Approximate values from a learned model for possibly hypothetical materials

monoclinic Ba$_{2}$Zn$_{3}$Si in Cm
functional: ML-r2SCAN
predicted band gap: 0.00 eV

tetragonal zinc fluoride in P4$_{2}$/mnm
functional: ML-r2SCAN
predicted band gap: 4.33 eV

BaSrAc2TeO6 in P3
functional: ML-r2SCAN
predicted band gap: 2.27 eV

monoclinic K$_{3}$Sr$_{2}$SbO$_{6}$ in P2$_{1}$/c
functional: ML-r2SCAN
predicted band gap: 3.11 eV